A machine-learned model estimated all of the following values to approximate the stated functional; they are not calculations or measurements. Some random noise has been added.

With exchange and correlation described by ML-predicted HSE06 hybrid DFT, the complex binding energy (positive means attraction) for neutral defects for the Sb_O-Cr_Sn complex in cassiterite (tin(IV) oxide) is 1.4 eV.
Q: What is the ML-predicted HSE06 hybrid DFT defect binding energy (pair and separate parts all uncharged, positive means bound) for an adsorbed Cr atom in the first coordination shell of the Ti adatom in 1L MoS₂? A: 1.75 eV.
For the dopant segregation energy (best interface site relative to the semiconductor interior, negative if the interface is preferred) of the Co interstitial at the plane of contact between TiAl₂ and Si(100) (remark: an idealized interface), ML-predicted r2SCAN meta-GGA yields about -2.0 eV.
The ML-predicted HSE06 hybrid DFT functional places the binding energy (positive if they attract) (between neutral defects) for the Mo_{Sc}-Zr_{i} associate in cubic Sc2O3 (Ia-3) at about 3.6 eV.
For the F-Li pair (F_As–Li_i) in zinc-blende gallium arsenide, the ML-predicted HSE06 hybrid DFT association energy for neutral pair from neutral constituents (energy cost of separating the pair) is 0.4 eV.
